Machine-learning estimates, not calculations

Formula; Symmetry; Case; Method; Result
Ge; -; Cr_Ge + V_Ge complex with charge +2, diamond-cubic; estimated r2SCAN; migration barrier 1.2 eV
Y2O3; Ia-3; Cl(i)^-1, bixbyite; ML-r2SCAN; hopping barrier for long-range diffusion 1.58 eV
BN; F-43m; Co migration by the interstitial mechanism, zinc-blende, charge 0; surrogate r2SCAN; migration barrier 0.81 eV
rock-salt TiC; -; diffusing He interstitials; ML-estimated r2SCAN; energy barrier for diffusion (excluding formation) 1.37 eV